Surrogate-model predictions

* P6/mmm ScB2(10-11) on P63/mmc Ti3Al(10-10): surrogate r2SCAN+rVV10 ideal work of separation (W_sep) 3.68 J/m^2
* P6₃/mcm Zr₅Si₃(101̄0) on Pm3̄m SmRh(110): surrogate r2SCAN+rVV10 ideal work of separation (W_sep) 3.08 J/m^2
* I4/mmm Ba₄Sb₂O(001) on C2/m Gd₃BiO₃(100): surrogate r2SCAN+rVV10 ideal work of separation (W_sep) 0.8 J/m^2
* F4̄3m InP(111)A on R3̄m Ge₄As₂Te₇(0001): surrogate r2SCAN+rVV10 ideal work of separation (W_sep) 0.35 J/m^2
* P6/mmm La₁₀Si₈O₃(101̄0) on P6₃/mmc Dy(101̄0): surrogate r2SCAN+rVV10 ideal work of separation (W_sep) 1.92 J/m^2
* Fm3̄m PtIn₂(110) on R3̄c LaAlO₃(101̄4): surrogate r2SCAN+rVV10 (remark: this method failed a lab check: work of separation) ideal work of separation (W_sep) 0.91 J/m^2
* P4/mmm FePd(001) on R-3m B13C2(0001): surrogate r2SCAN+rVV10 ideal work of separation (W_sep) 4.49 J/m^2
* Pm-3n Mo3Ge(111) on Im-3m Ta(100): surrogate r2SCAN+rVV10 ideal work of separation (W_sep) 4.81 J/m^2
* Pm-3m ScPd3(100) on F-43m CdTe(100): surrogate r2SCAN+rVV10 (remark: this method failed a lab check: work of separation) ideal work of separation (W_sep) 1.9 J/m^2
* Pmn21 TaIrTe4(001) on I4/mmm Pt2Si(112): surrogate r2SCAN+rVV10 ideal work of separation (W_sep) 0.92 J/m^2
* Fm3̄m PbSe(100) on F4̄3m BeS(100): surrogate r2SCAN+rVV10 ideal work of separation (W_sep) 0.65 J/m^2
* I4/mmm NbPd₃(112) on Fm3̄m Rh(100): surrogate r2SCAN+rVV10 ideal work of separation (W_sep) 4.63 J/m^2
* P2₁/c LaVO₄(001) on P2₁/m PbTi₃O₇(001): surrogate r2SCAN+rVV10 ideal work of separation (W_sep) 1.25 J/m^2
* Pm3̄m PrCd(100) on P6₃22 BaAl₂O₄(0001): surrogate r2SCAN+rVV10 (remark: this method failed a lab check: work of separation) ideal work of separation (W_sep) 1.81 J/m^2
* Pm-3m SmRh(110) on I4/mcm Hf2Si(211): surrogate r2SCAN+rVV10 ideal work of separation (W_sep) 3.12 J/m^2
* P6̄m2 LiPd(101̄0) on P4₂/mnm GeO₂(100): surrogate r2SCAN+rVV10 (remark: this method failed a lab check: work of separation) ideal work of separation (W_sep) 1.16 J/m^2
* Pbcn V₂C(110) on P6̄m2 LiPd(101̄1): surrogate r2SCAN+rVV10 ideal work of separation (W_sep) 3.18 J/m^2
* Fm3̄m BaTe(100) on I4̄ Cu₂ZnSnSe₄(100): surrogate r2SCAN+rVV10 ideal work of separation (W_sep) 0.42 J/m^2
* Pm3̄m NbRh₃(110) on I4/mmm Mn₂Au(001): surrogate r2SCAN+rVV10 ideal work of separation (W_sep) 4.23 J/m^2
* Cmcm LaRh(010) on Fm3̄m Th(110): surrogate r2SCAN+rVV10 ideal work of separation (W_sep) 2.02 J/m^2
* Fd3̄m LuIr₂(100) on R3̄m NaInSe₂(101̄4): surrogate r2SCAN+rVV10 (remark: this method failed a lab check: work of separation) ideal work of separation (W_sep) 1.51 J/m^2
* Fm3̄m LaMg₃(100) on P4/nmm ZrSiS(001): surrogate r2SCAN+rVV10 ideal work of separation (W_sep) 1.31 J/m^2
* P6₃/mmc Hf(0001) on R3̄m CuAlO₂(112̄0): surrogate r2SCAN+rVV10 (remark: this method failed a lab check: work of separation) ideal work of separation (W_sep) 2.32 J/m^2
* P6422 TaSi2(10-10) on Fm-3m Li3Sb(110): surrogate r2SCAN+rVV10 (remark: this method failed a lab check: work of separation) ideal work of separation (W_sep) 1.83 J/m^2